According to ML-r²SCAN+rVV10 with HSE06 band edges, the Hf(0001)/CaO(110) (rock salt type) interface has a Schottky barrier Φ_n of 1.14 eV.
According to ML-r²SCAN+U, with HSE06's ε∞, rhombohedral F6FeRe (R-3) has a static dielectric constant ε_0 of 5.31.
At the ML-r²SCAN+rVV10 level, monoclinic Ag2S6SnTl2 (Cc) shows a bulk modulus of 36.6 GPa.
At the ML-r²SCAN+rVV10 level, amorphous Ga23.8Al8.2Sr4.9B4.1O59 (remark: a learned potential made the glass) shows a Young modulus of 93 GPa.
According to ML-r²SCAN, a (0 0 1)-oriented monoclinic CGa7 surface (Cm) has a vacuum work function of 4.37 eV.
According to ML-r²SCAN, tetragonal AsCaGeO (P4/nmm) has an estimated band gap of 0.00 eV.
At the ML-r²SCAN level, orthorhombic PdRhY4Zn2 (Cmcm) shows an elastic shear modulus of 27.6 GPa.
At the ML-HSE level, MgSO4 (Cmcm) shows an electronic dielectric constant of 2.46.
At the ML-RPBE level, a (3 1 -2)-oriented monoclinic Au2MnPd8 surface (C2/m) shows an adsorption energy of atomic sulfur at the GGA-RPBE level of -1.38 eV.
According to an ML model of the study of adsorption in HSE06 (starting from r²SCAN's structures), a (0 0 1)-oriented monoclinic Li2NiTe2 surface (P2_1/m) has an adsorption energy E_ads of CO calculated with the HSE06 hybrid functional of -0.36 eV.
At the ML-r²SCAN+U level, a (1 0 0)-oriented orthorhombic CaO4Sc2 surface (Pnma) (from the bulk band edges) shows an IP of 4.71 eV.
According to ML-r²SCAN, NaMgH3 (P63/mmc) has a formation enthalpy of -0.26 eV/atom.
According to ML-HSE06+SOC, the junction between In0.125Al0.8125Ga0.0625As0.0625P0.9375 and In0.125Al0.5Ga0.375Sb on a (001) In0.125Ga0.875As substrate (remark: this method failed a lab check) has a CBO (In0.125Al0.5Ga0.375Sb relative to In0.125Al0.8125Ga0.0625As0.0625P0.9375) of 0.27 eV.
At the ML-r²SCAN level, a neutral Sn monovacancy in orthorhombic Ir3SnW2 (Pmmn) (Sn-rich) shows a defect formation energy of 1.82 eV.
According to ML-r²SCAN, amorphous Co50Fe28B22 (remark: a learned potential made the glass) has a formation energy E_f of 0.00 eV/atom.
According to ML-r²SCAN, hexagonal Ir4La3Mn16Pd8Y (P6_3mc) has a Drude plasma frequency of 1.55 eV.
At the ML-r²SCAN+rVV10 level, amorphous Si–B–O–N (32.1 at.% Si, 5.2 at.% B, 43.9 at.% O and 18.8 at.% N) (remark: a learned potential made the glass) shows a Young modulus of 103 GPa.
According to ML-r²SCAN+rVV10, the W(110)/CaO(001) (rock salt type) interface (remark: this method failed a lab check) has a work of separation W_sep of 1.14 J/m^2.
At the ML-r²SCAN level, amorphous Al39Y37Zr24 oxide (remark: a learned potential made the glass) shows a static relative permittivity of 16.2.
At the ML-r²SCAN level, an amorphous SiO2/HfO2 gate stack with 75% Y–25% Be oxide dipole layer (remark: a learned potential made the glass; this method failed a lab check; the HfO2 is largely crystalline) shows a V_t shift of -0.304 V.
According to ML-r²SCAN, a neutral Gd monovacancy in rhombohedral Gd6MoO12 (R-3) (Gd-rich) has a defect formation energy of 12.58 eV.
At the ML-r²SCAN+rVV10 level, the (10-1) surface of K2Pt2La (C2/c) shows a vacuum work function of 2.22 eV.
According to ML-HSE, a (0 0 1)-oriented triclinic Na2O8Se2 surface (P-1) (from the bulk band edges) has an IP of 8.72 eV.
According to ML-r²SCAN, a (1 1 0)-oriented orthorhombic BaCuO3Y surface (Pbcm) has a surface energy per unit area of 0.84 J/m^2.